Rough figures, taken from calculations and perturbed at random

Calculations on the (Sn(Hf) + La(Hf)) complex in m-HfO2 with approximate hybrid DFT (HSE06) (remark: the host may rearrange around La_Hf–Sn_Hf(+1); the host may rearrange around La_Hf(+1)) yield a binding energy of the complex (La(Hf)[+] + Sn(Hf)[0] ⇌ (La(Hf)–Sn(Hf))[+], energy cost of separating the pair) of -0.11 eV.